1. BiFeMgO6Sr in F-43m, No. 216: ML-r2SCAN+U volume dependence of the magnetic moment, ∂ln m/∂ln V 0.06